Estimates, from a fitted model

Table. ML-estimated total thermal conductivity [W/(m K)].
YTl2Br5: 0.414
AlFeW: 13.7
EuHF: 3.00
TeAsBi: 0.84
CaIn2Se4: 1.15
CaPtSb: 20.6
KBeSb (P4/nmm, #129): 8.0
Nd4Al2GeO10: 1.96
Mn3Ge2S6: 2.38
Mg3AsSi2: 3.73
TaSGe (F-43m): 12.6
CaKSb3F12: 0.83
InAs0.61Sb0.39: 7.9
V2CdO8 (P-1, #2): 2.23
Sr3BSb3: 1.42
LaCuIrPd: 18.5
RbPr0.7Dy0.3S2: 1.66
Ru3Ti3Sb4: 4.40
KTi2Ge2HO9: 2.03
Sc1.6Yb0.4Si2S7: 1.91
NdTeBr: 1.11
LiAlS2: 10.4
Ga0.67Sn0.33Se: 1.54
Ba0.78Sr0.22F2: 3.15
La1.5Tb0.5O3: 2.91
LaMg3P3: 3.38
Y0.92Ho0.08SbPd: 1.87
Na2WCO6 (R3, #146): 1.87
Ca2MnAl0.24Ga0.76O5: 3.84
SmBa2Sb2: 0.85
TeBr4: 0.54
ZnBiTeO: 1.91